Approximate values from a learned model for possibly hypothetical materials (not calculations):

Calculations on amorphous Zr58Y34Sr8 oxide with ML-r2SCAN+rVV10 (remark: a learned potential made the glass) yield an energy of formation of -3.7 eV atom⁻¹.

Calculations on the (101) surface of La3Pt4In7 (space group C2/m) with ML-r2SCAN+rVV10 yield a specific surface energy of 1.2 J m⁻².